| formula | space group | theory | result |
|---|---|---|---|
| TiNi13 | C2/m | ML-r2SCAN meta-GGA | permittivity at 633 nm (ε2) 26.6 |
| tetragonal Cu2ScZr | P4/mmm, tetragonal | ML-r2SCAN meta-GGA | states at the Fermi level 0.686 per eV per atom |
| orthorhombic Ca3Cl3GaO3 | Pnma, orthorhombic | ML-HSE06 hybrid DFT | estimated least direct gap with spin-orbit coupling 6.03 eV |
| hexagonal Ca2Ni3PtSbSi3 | P6_3mc, hexagonal | ML-r2SCAN meta-GGA | transverse sound speed 2.76 km/s |
| rhombohedral AlLiP2S6 | R3c, rhombohedral | ML-r²SCAN+rVV10 and r²SCAN | highest polar longitudinal frequency 622 cm-1 |
| tetragonal Li4PtSiTa12 | P4_2/mcm, tetragonal | ML-r2SCAN meta-GGA | cohesive energy with spin-orbit coupling 6.07 eV/atom |
| monoclinic Ba3Ga2Pt3Si4Zn2 | C2/m, monoclinic | ML-r2SCAN meta-GGA | lowest plasma frequency 2.44 eV |
| orthorhombic AuBePtTe3 | Cmcm, orthorhombic | ML-r²SCAN+rVV10 | interband ε2 (1.25 eV) 17.3 |